formula	space group	method	remark	result
Nd2(SeO3)3	P-1, No. 2	ML-r²SCAN	-	E_f -2.00 eV/atom
Cd0.6875Zn0.3125Se/Mg0.8125Zn0.1875Se on a (001) Zn0.75Cd0.25Se substrate	-	ML-HSE06 + SOC	this method failed a lab check	E_c(Zn0.1875Mg0.8125Se) - E_c(Zn0.3125Cd0.6875Se) 0.94 eV
amorphous Zr76La16Ti8 oxide	-	ML-r²SCAN	a learned potential made the glass	static dielectric constant 24.3
In0.1875Ga0.8125As0.6875Sb0.3125/In0.4375Ga0.5625As0.9375P0.0625 on a (001) GaAs substrate	-	ML-HSE06 + SOC	this method failed a lab check	E_c(In0.4375Ga0.5625As0.9375P0.0625) - E_c(In0.1875Ga0.8125As0.6875Sb0.3125) -0.24 eV